# Estimates from a network trained on simulations for materials that may not exist (not calculations)

Formula; Theory; Remark; Result
interface of Ga0.25Al0.75N with In0.1875Al0.5Ga0.3125N, (0001) orientation, at the in-plane lattice constant of Al0.5625Ga0.4375N; ML-HSE06+SOC; this method failed a lab check; conduction band offset Ec(In0.1875Al0.5Ga0.3125N) − Ec(Al0.75Ga0.25N) -0.99 eV
interface of Al0.1875Ga0.8125As0.4375P0.5625 with AlP0.5As0.5, (001) orientation, at the in-plane lattice constant of GaAs0.0625P0.9375; ML-HSE06+SOC; this method failed a lab check; conduction band offset Ec(AlAs0.5P0.5) − Ec(Al0.1875Ga0.8125As0.4375P0.5625) -0.48 eV
Ge0.90625Sn0.09375/In0.5Al0.5As0.375P0.625 on GaAs(110); ML-HSE06+SOC; this method failed a lab check; conduction band offset Ec(In0.5Al0.5As0.375P0.625) − Ec(Ge0.90625Sn0.09375) 0.25 eV
In0.1875Al0.125Ga0.6875As/AlAs on In0.77Ga0.23P(001); ML-HSE06+SOC; this method failed a lab check; conduction band offset Ec(AlAs) − Ec(In0.1875Al0.125Ga0.6875As) 0.29 eV
In0.25Al0.75P/Si0.125Ge0.875 on Ge(001); ML-HSE06+SOC; this method failed a lab check; conduction band offset Ec(Si0.125Ge0.875) − Ec(In0.25Al0.75P) 0.18 eV
interface of GaSb0.0625As0.9375 with In0.5Al0.3125Ga0.1875P, (001) orientation, at the in-plane lattice constant of GaAs0.8125P0.1875; ML-HSE06+SOC; this method failed a lab check; conduction band offset Ec(In0.5Al0.3125Ga0.1875P) − Ec(GaAs0.9375Sb0.0625) 0.24 eV
interface of InAs with In0.9375Ga0.0625As0.5P0.5, (001) orientation, at the in-plane lattice constant of AlSb; ML-HSE06+SOC; this method failed a lab check; conduction band offset Ec(In0.9375Ga0.0625As0.5P0.5) − Ec(InAs) 0.23 eV
interface of AlP0.125As0.875 with AlSb, (001) orientation, at the in-plane lattice constant of In0.75Al0.25As; ML-HSE06+SOC; this method failed a lab check; conduction band offset Ec(AlSb) − Ec(AlAs0.875P0.125) 0.53 eV
interface of AlAs with ZnSe, (001) orientation, at the in-plane lattice constant of Si0.0625Ge0.9375; ML-HSE06+SOC; this method failed a lab check; conduction band offset Ec(ZnSe) − Ec(AlAs) -0.14 eV
interface of Ge0.84375Si0.15625 with Ge0.125Si0.875, (001) orientation, at the in-plane lattice constant of Si; ML-HSE06+SOC; this method failed a lab check; conduction band offset Ec(Si0.875Ge0.125) − Ec(Si0.15625Ge0.84375) -0.28 eV
interface of Ga0.375Al0.625As with Al0.5625Ga0.4375As0.4375P0.5625, (001) orientation, at the in-plane lattice constant of GaAs; ML-HSE06+SOC; this method failed a lab check; conduction band offset Ec(Al0.5625Ga0.4375As0.4375P0.5625) − Ec(Al0.625Ga0.375As) -0.25 eV
interface of Al0.1875Ga0.8125As0.9375Sb0.0625 with Ga0.875In0.125As, (001) orientation, at the in-plane lattice constant of Al0.125Ga0.875As; ML-HSE06+SOC; this method failed a lab check; conduction band offset Ec(In0.125Ga0.875As) − Ec(Al0.1875Ga0.8125As0.9375Sb0.0625) -0.26 eV
interface of Ga0.75In0.25As with Ga0.375Al0.625P, (001) orientation, at the in-plane lattice constant of AlP; ML-HSE06+SOC; this method failed a lab check; conduction band offset Ec(Al0.625Ga0.375P) − Ec(In0.25Ga0.75As) -0.01 eV
interface of Ga0.5625Al0.4375Sb with Ga0.375Al0.625Sb, (001) orientation, at the in-plane lattice constant of GaAs0.258Sb0.742; ML-HSE06+SOC; this method failed a lab check; conduction band offset Ec(Al0.625Ga0.375Sb) − Ec(Al0.4375Ga0.5625Sb) -0.01 eV
interface of Ga0.4375Al0.5625Sb with In0.375Al0.625As0.4375Sb0.5625, (001) orientation, at the in-plane lattice constant of InP0.5Sb0.5; ML-HSE06+SOC; this method failed a lab check; conduction band offset Ec(In0.375Al0.625As0.4375Sb0.5625) − Ec(Al0.5625Ga0.4375Sb) -0.30 eV
interface of GaSb with In0.625Al0.375As0.8125Sb0.1875, (001) orientation, at the in-plane lattice constant of Al0.0625Ga0.9375Sb; ML-HSE06+SOC; this method failed a lab check; conduction band offset Ec(In0.625Al0.375As0.8125Sb0.1875) − Ec(GaSb) -0.42 eV
interface of In0.1875Ga0.8125As0.375Sb0.625 with Ga0.5625Al0.4375Sb, (001) orientation, at the in-plane lattice constant of GaSb; ML-HSE06+SOC; this method failed a lab check; conduction band offset Ec(Al0.4375Ga0.5625Sb) − Ec(In0.1875Ga0.8125As0.375Sb0.625) 0.79 eV
In0.375Ga0.625As0.5625Sb0.4375/In0.0625Al0.9375As0.6875P0.3125 on InP(001); ML-HSE06+SOC; this method failed a lab check; conduction band offset Ec(In0.0625Al0.9375As0.6875P0.3125) − Ec(In0.375Ga0.625As0.5625Sb0.4375) 0.23 eV
interface of AlAs with Al0.4375Ga0.5625As0.5625P0.4375, (110) orientation, at the in-plane lattice constant of GaAs; ML-HSE06+SOC; this method failed a lab check; conduction band offset Ec(Al0.4375Ga0.5625As0.5625P0.4375) − Ec(AlAs) 0.17 eV
InAs/AlAs0.8125P0.1875 on GaAs(001); ML-HSE06+SOC; this method failed a lab check; conduction band offset Ec(AlAs0.8125P0.1875) − Ec(InAs) 0.68 eV
interface of In0.75Ga0.25As0.8125Sb0.1875 with InP0.625As0.375, (001) orientation, at the in-plane lattice constant of GaSb; ML-HSE06+SOC; this method failed a lab check; conduction band offset Ec(InAs0.375P0.625) − Ec(In0.75Ga0.25As0.8125Sb0.1875) 0.24 eV
interface of Al0.5625Ga0.4375As0.8125P0.1875 with Al0.1875In0.8125As, (001) orientation, at the in-plane lattice constant of GaSb; ML-HSE06+SOC; this method failed a lab check; conduction band offset Ec(In0.8125Al0.1875As) − Ec(Al0.5625Ga0.4375As0.8125P0.1875) -0.44 eV
GaAs0.875Sb0.125/Al0.1875Ga0.8125As0.3125P0.6875 on GaAs(001); ML-HSE06+SOC; this method failed a lab check; conduction band offset Ec(Al0.1875Ga0.8125As0.3125P0.6875) − Ec(GaAs0.875Sb0.125) 0.18 eV
interface of InP0.5As0.5 with In0.0625Ga0.9375As0.8125P0.1875, (001) orientation, at the in-plane lattice constant of InAs; ML-HSE06+SOC; this method failed a lab check; conduction band offset Ec(In0.0625Ga0.9375As0.8125P0.1875) − Ec(InAs0.5P0.5) 0.02 eV